Approximate values from a learned model for known or invented materials (not first-principles results).

With ML-r²SCAN+rVV10, we obtain for BiB4O6(OH)3 (P-1) a hole mass of 3.6 m₀.
With ML-r2SCAN, we obtain for NaAgPbO3 (C2/m) a hole mass of 2.13 m₀.
With ML-r²SCAN+rVV10, we obtain for NbOF3 (Aem2) a hole mass of 2.19 m₀.
With ML-r²SCAN+rVV10, we obtain for CsRb2I3Br12 (I-4) a hole mass of 7.9 m₀.
Calculations on SrMg2Mo3O12 (R-3c) with ML-r2SCAN yield a hole mass of 6.4 m₀.
Calculations on Cs3CaAgH6Pb (P-3m1) with ML-r2SCAN yield a hole mass of 0.83 m₀.
Calculations on Cs2SrNpInO9 (P-1) with ML-r2SCAN yield a hole mass of 5.7 m₀.
Calculations on Ba5Y8Ni4O21 (I4/m) with ML-r²SCAN+U yield a hole mass of 3.7 m₀.
With ML-r²SCAN+rVV10, we obtain for Sr2CaF6 (P3112) a hole mass of 9.4 m₀.
With ML-r²SCAN+U, we obtain for Fe3Cr2Sb(HfO4)6 (P1) a hole mass of 8.3 m₀.
With ML-r2SCAN, we obtain for AlTiTaO6 (R-3) a hole mass of 2.03 m₀.
With ML-r²SCAN+rVV10, we obtain for BaSr2Al2P4 (C2/m) a hole mass of 0.67 m₀.